Predictions of a model fitted to DFT for real and hypothetical materials

Formula & Symmetry & Method & Remark & Result \\
\hline
FeRh6Pt5 & Immm & ML-r²SCAN & - & plasma energy 4.3 eV \\
cubic Ar(111)/tetragonal AgTcO$_4$(001) heterojunction & - & ML-r²SCAN+rVV10 with HSE06 band edges & - & VBO (Ar relative to AgTcO$_4$) -3.4 eV \\
GaAs/InAs0.9375Sb0.0625 on GaSb(001) & - & ML-HSE06 with spin–orbit coupling & this method failed a lab check & CBO (InAs$_{0.9375}$Sb$_{0.0625}$ relative to GaAs) -0.2 eV \\
Sr$_4$Ta$_2$GeTeO$_{14}$ & R3m & ML-r²SCAN & without LO-TO splitting & top zone-centre optical mode 888 cm-1 \\